# Estimates from a network trained on simulations for real and hypothetical materials (not simulated directly)

formula; theory; contact potential [eV]
Fm-3m ThP(100) on Im-3m Mo(100), fit 3; ML-r2SCAN+rVV10; -1.06
NiGe(001) on a Ni₃Sn₄(001) substrate; ML-r2SCAN+rVV10; 0.17
Ag(100) on a Hf₃Ge₂(100) substrate; ML-r2SCAN+rVV10; 0.91
SrGa₄(103) on a Pd₂Si(101̄0) substrate; ML-r2SCAN+rVV10; -0.83